| compound | symmetry | theory | refractive-index anisotropy at 589 nm |
|---|---|---|---|
| orthorhombic Rb3PaSe2O2 | Fmm2, #42 | ML-r2SCAN shifted to the HSE06 gap with spin–orbit coupling | 0.213 |
| monoclinic SrCaMnGaO5 | C2, #5 | ML-r2SCAN+U shifted to the HSE06 gap | 0.130 |